Approximate values from a learned model (not simulated directly):

With ML-DFT-r2SCAN, we obtain for monoclinic CFeGe₂MnTi₂ [#8] a bulk modulus K of 136 GPa. Calculations on the (001) surface of Cu4Pd [Fmmm] with ML-RPBE yield a RPBE adsorption energy of O of 0.94 eV. With ML-r2SCAN+U, we obtain for monoclinic MnO₆Pt₃ [#10] a modulus of rigidity (G) of 76 GPa. Calculations on Mn2VBr6 [C2/m] with ML-r2SCAN+U+rVV10 yield a predicted VBM–CBM gap of 2.89 eV. Calculations on the trigonal SrMg₂Sb₂(0001)/orthorhombic bismuth metasilicate (110) heterojunction with ML-r2SCAN+rVV10 with HSE06 band edges yield a VBO (SrMg₂Sb₂ − Bi₂SiO₅) of 3.02 eV. With ML-DFT-r2SCAN, we obtain for Zr21Zn16Pt8N3 [P63] a predicted VBM–CBM gap of 0.00 eV. Calculations on interstitial H in PbSe [Fm-3m] (in the growth that favours it most) with ML-r2SCAN+rVV10 with HSE06 band edges (remark: further charges may be stable) yield a defect formation energy at mid-gap of 1.72 eV. With an ML model of the study of adsorption in HSE06+D4 (starting from r2SCAN's structures), we obtain for orthorhombic Dy₁₁S₁₆(110) surface [#18] an O adsorption energy (HSE06+D4) of -1.83 eV.